Surrogate-model predictions for possibly hypothetical materials (not first-principles results)

Within ML-r2SCAN+rVV10, Ba6Te5S (space group C2/m) is found to have a predicted direct gap E$_g$^dir of 2.16 eV.